# Machine-learning estimates for materials that may not exist (not first-principles results)

With ML-r2SCAN, we obtain for the (001) face of InMn2Ba (Pmma) a work function of 2.44 eV.

With ML-r2SCAN, we obtain for In as a dilute alloying solute in Sn (I41/amd) a heat of solution from its element of 0.16 eV.

Calculations on a rhombohedral Ge4As2Te7(0001)/cubic indium phosphide (111)A heterostructure, coincidence cell 3 with ML-r2SCAN+rVV10 with HSE06 band edges yield a valence offset (film less substrate) of 0.23 eV.

Calculations on a Co atom occupying a Ni lattice site in Nb2ZrNiO8 (I-4m2) with ML-r2SCAN with HSE06 band edges (remark: further charges may be stable) yield a transition level above valence band (0/-1) of 3.38 eV.